Machine-learning estimates for possibly hypothetical materials (not first-principles results).

formula & theory & remark & ε$_{s}$ \\
\hline
amorphous Ag41Al32Y27 oxynitride with 15% N & ML-DFT-r2SCAN & a learned potential made the glass & 15.3 \\
amorphous silicon calcium oxynitride (Si$_{0.55}$Ca$_{0.45}$O$_{0.175}$N$_{0.917}$) & ML-DFT-r2SCAN & a learned potential made the glass & 12.0 \\
amorphous YLuO$_{x}$ (Y:Lu = 70:30) & ML-DFT-r2SCAN & a learned potential made the glass & 17.3 \\
amorphous B58H24N18 at 2.744 g/cm³ & ML-DFT-r2SCAN & a learned potential made the glass & 11.0 \\
amorphous Si$_{0.39}$B$_{0.3}$Ti$_{0.18}$Na$_{0.13}$O$_{x}$ & ML-DFT-r2SCAN & a learned potential made the glass & 6.00 \\
amorphous As$_{0.58}$P$_{0.36}$Zn$_{0.06}$ & ML-DFT-r2SCAN & a learned potential made the glass & 15.8 \\
amorphous hafnium lanthanum oxynitride (Hf$_{0.65}$La$_{0.35}$O$_{0.783}$N$_{0.695}$) & ML-DFT-r2SCAN & a learned potential made the glass & 24.8 \\
amorphous Zr$_{0.41}$Si$_{0.26}$Ge$_{0.22}$P$_{0.11}$O$_{x}$ & ML-DFT-r2SCAN & a learned potential made the glass & 9.7 \\
amorphous Ge37Se30S20Te13 & ML-DFT-r2SCAN & a learned potential made the glass & 11.7 \\
amorphous Bi80C20 oxide & ML-DFT-r2SCAN & a learned potential made the glass & 24.6 \\
amorphous Si$_{0.67}$B$_{0.2}$Sr$_{0.13}$O$_{x}$ & ML-DFT-r2SCAN & a learned potential made the glass & 5.12 \\
amorphous lanthanum zirconium oxynitride (La$_{0.68}$Zr$_{0.32}$O$_{0.83}$N$_{0.553}$) & ML-DFT-r2SCAN & a learned potential made the glass & 27.7 \\
amorphous As$_{0.49}$S$_{0.28}$Te$_{0.13}$Si$_{0.1}$ & ML-DFT-r2SCAN & a learned potential made the glass & 11.6 \\
amorphous B44N34Ti18Zr4 at 2.951 g/cm³ & ML-DFT-r2SCAN & a learned potential made the glass & 14.4 \\
amorphous Sn$_{0.61}$W$_{0.39}$O$_{x}$ & ML-DFT-r2SCAN & a learned potential made the glass & 12.8 \\
amorphous Ta55Zr45 oxide & ML-DFT-r2SCAN & a learned potential made the glass & 20.9 \\